{"formula": "amorphous SiO2/HfO2 with an oxide layer of 50% Po and 50% Y, at 3.6×10¹⁴ cations/cm²", "xc": "ML-DFT-r2SCAN", "remark": "a learned potential made the glass; this method failed a lab check; the HfO2 is largely crystalline", "ΔV_T [V]": -0.736}
{"formula": "a-SiO2/a-HfO2 interface with Ce–Sc oxide interlayer (cation ratio 75:25)", "xc": "ML-DFT-r2SCAN", "remark": "a learned potential made the glass; this method failed a lab check; the HfO2 is largely crystalline", "ΔV_T [V]": -0.438}